Estimates from a network trained on simulations for known or invented materials.

MgYPt2Ga2 (P-3m1) was studied in ML-r²SCAN, where its interband ε2 (1 eV) equals 21.7.
Within ML-r2SCAN+rVV10, CaIn4P4S (R3m) is found to have a vibrational free energy (200 K) of 13.4 meV/atom.
Ti2FePdP2 (I-42d) was studied in ML-r²SCAN, where its isochoric specific heat at 298 K equals 0.406 J/(g K).
Within ML-r²SCAN, Ca2MgMoN4 (Pmn21) is found to have an electron polaron binding of 181 meV.